Estimated by a model fitted to DFT

α-quartz SiO2, 1NN complex of Be occupying one Si site with an empty Si lattice site | surrogate HSE06 | binding energy (positive if they attract) (Be_Si(0) + v_Si(0) → Be_Si–v_Si(0)) 2.36 eV
tetragonal SrTiO3, substitutional nitrogen on the oxygen sublattice beside an iron atom occupying a titanium site | ML-predicted HSE06 | stabilization energy of the pair in Fe_Ti(-1) + N_O(+5) → Fe_Ti–N_O(+4) 0.66 eV
α-Al2O3 (R-3c), 1NN complex of the Be_Al substitutional defect with F at an interstitial site | ML-estimated HSE06 | binding energy (positive if they attract) (Fermi level at the conduction band's bottom) -0.24 eV
monoclinic HfO2 (P21/c), Te_O-Zr_Hf pair | ML-HSE06 | complex binding energy for total charge +4 0.18 eV
zinc-blende GaP, nearest-neighbour pair of Li at an interstitial site and substitutional Mg on the Ga site | estimated HSE06 | binding energy for Mg_Ga(-1) + Li_i(+1) → Mg_Ga–Li_i(0) 0.47 eV
bulk 2H-WSe2, B_W-Zr_W complex | ML-HSE06 | binding energy of the pair in charge state -2 0.24 eV
zinc-blende SiGe (F-43m), Sn-on-Ge substitution in the first coordination shell of the Lu_Ge substitutional defect, an ordered alloy | ML-predicted HSE06 | stabilization energy of the pair in Lu_Ge(0) + Sn_Ge(0) → Lu_Ge–Sn_Ge(0) 0.12 eV
silicon, interstitial Fe with the Te_Si substitutional defect as its nearest neighbour | ML-predicted HSE06 | binding energy (positive if they attract) (between neutral defects) 0.43 eV
C (Fd-3m), 1NN complex of a single Ga atom replacing C with B at a site normally held by C | ML-predicted HSE06 | fixed-charge binding energy (q = 0) 2.36 eV
β-Ga2O3 (C2/m), V_Ga vacancy next to a V_Ga vacancy | ML-estimated HSE06 | pair binding energy at total charge -6 -1.83 eV
fluorite CaF2, nearest-neighbour pair of the Ba-on-Ca substitution and an extra Na atom between lattice sites | estimated HSE06 | equilibrium binding energy at the conduction band's bottom 0.45 eV
wurtzite GaN, interstitial Ni immediately neighbouring the Ca_Ga substitutional defect | estimated HSE06 | pair binding energy (Ca_Ga(-1) + Ni_i(0) → Ca_Ga–Ni_i(-1)) 0.33 eV
wurtzite AlN, substitutional Ta on the Al site immediately neighbouring substitutional Ti on the Al site | ML-predicted HSE06 | complex binding energy with E_F at mid-gap -0.53 eV
germanium, nearest-neighbor pair of a Cu_i interstitial and Ga at a Ge site | ML-predicted HSE06 | binding energy (positive if they attract) (Ga_Ge(-1) + Cu_i(+1) → Ga_Ge–Cu_i(0)) 0.41 eV
zinc-blende GaAs, 1NN complex of a single Fe atom replacing Ga with Ca occupying one Ga site | estimated HSE06 | neutral complex dissociation energy 0.25 eV
zinc-blende ZnSe (F-43m), one O atom in an interstitial position and O at an interstitial site on neighbouring sites | ML-estimated HSE06 | binding energy (positive if they attract) (O_i(0) + O_i(+1) → O_i–O_i(+1)) 0.47 eV
4H-SiC, Be at a site normally held by Si in the first coordination shell of Cl on the Si sublattice | ML-HSE06 | binding energy with pair and constituents neutral 4.25 eV
wurtzite ZnO, N on O's site next to Sn on Zn's site | ML-HSE06 | binding energy with the Fermi level at mid-gap 1.68 eV
hexagonal GeO2, nearest-neighbour configuration of the As-on-O substitution and the K_Ge substitutional defect | ML-estimated HSE06 | neutral complex dissociation energy 5.73 eV
bixbyite Sc2O3, complex of C on the Sc site and a vacant Sc site | estimated HSE06 | binding energy (attraction positive) for C_Sc(+1) + v_Sc(0) → C_Sc–v_Sc(+1) 1.41 eV
HfZrO4 (Pc), Al-on-Hf substitution adjacent to Ti on the Zr sublattice, an ordered alloy | ML-HSE06 | binding energy (positive if they attract) (between neutral defects) 0.18 eV
In0.5Ga0.5As, with In and Ga in alternate (001) planes (the real alloy is mostly random), complex of P in place of one As atom and a C interstitial | ML-HSE06 | complex binding energy with E_F at the valence band's top 0.51 eV
bixbyite In2O3 (Ia-3), C_O-Cu_In complex | ML-predicted HSE06 | energy lowering upon pairing, C_O(+4) + Cu_In(0) → C_O–Cu_In(+4) 4.51 eV
monoclinic ZrO2, single W atom replacing Zr and a single Ca atom replacing Zr on neighbouring sites | surrogate HSE06 | complex binding energy, Ca_Zr(-2) + W_Zr(0) → Ca_Zr–W_Zr(-2) 0.15 eV
ZB InP, lithium atom occupying an indium site beside a cadmium atom occupying an indium site | ML-HSE06 | pair binding energy (Cd_In(-1) + Li_In(0) → Cd_In–Li_In(-1)) 0.3 eV
beta-Si3N4, C at a site normally held by Si paired with substitutional Mg on the Si site at nearest-neighbour distance | estimated HSE06 | reaction energy gain for C_Si(+1) + Mg_Si(0) → C_Si–Mg_Si(+1) 1.54 eV
rutile TiO2, Na on Ti's site next to Y on Ti's site | estimated HSE06 | binding energy when E_F lies at mid-gap -0.21 eV
orthorhombic Si2N2O, Ag_Si substitutional defect directly beside the Sc_Si substitutional defect | estimated HSE06 | charge-conserving binding energy for Ag_Si(0) + Sc_Si(0) → Ag_Si–Sc_Si(0) 0.86 eV
tungstenite (WS2) (P63/mmc), Na interstitial beside Sc at a W site | ML-estimated HSE06 | binding energy of the -1 complex 0.97 eV
crystalline InGaZnO4, with Ga and Zn ordered in rows, Al substituting for Zn with In on the Zn sublattice as its nearest neighbour | surrogate HSE06 | binding energy for E_F pinned at the conduction band's bottom -0.36 eV
cubic BN, first-neighbour pair formed by one In atom in place of a host B atom and Mn at a site normally held by B | ML-estimated HSE06 | energy gain upon In_B(0) + Mn_B(+2) → In_B–Mn_B(+2) 0.28 eV
rhombohedral perovskite LaAlO3, nearest-neighbor pair of Fe substituting for La and substitutional F on the O sublattice | estimated HSE06 | binding energy (positive if they attract) (F_O(+1) + Fe_La(-1) → F_O–Fe_La(0)) 0.41 eV